# Learned estimates of DFT results for known or invented materials (not first-principles results)

Within ML-PBEsol+U, Co$_{2}$O$_{4}$Y [C2/c] (remark: without LO-TO splitting) is found to have a highest-frequency Γ mode without LO–TO splitting of 624 1/cm.
Ge$_{2}$Mn$_{3}$O$_{19}$Sn$_{4}$Sr$_{3}$ [P$\bar{3}$1m] was studied in ML-r2SCAN+U (remark: without LO-TO splitting), where its highest-frequency Γ mode without LO–TO splitting equals 748 1/cm.